Estimates, from a fitted model

For each compound: ML-estimated enthalpy of formation from the elements [eV/atom]; ML-estimated bulk modulus B [GPa]
Be2CO4: -2.44 96
cerium(IV) germanate: -2.84 171
Na2CaGeO4: -2.39 65
CaSc6O10: -3.85 180
B2CdO4 (Fd-3m): -2.36 175
HgB9N: -0.15 178
CrH2O4: -1.32 21.0
TlCN2: 0.30 34.8
KGe2: -0.20 30.3
Cu2Zn3Si: -0.12 114
Cd2Si: 0.02 63
HLi3WO5: -2.17 41.7
Sb2MnIr (Pm-3m): -0.31 101
K2B29: -0.12 163
Zn3S2F2: -1.66 79
Rb6Ge3HCl19: -1.57 12.1
HoIO (P4/nmm): -3.01 40.6
HoGa3AsP3: -0.71 76
Cu3Te2 (P21/m): -0.13 66
GeBi2: 0.02 41.3
SnW2O8: -2.11 71
KIn2Cl7: -1.55 13.7
FePd2: -0.15 180
Na2Mg2Se3: -1.40 35.0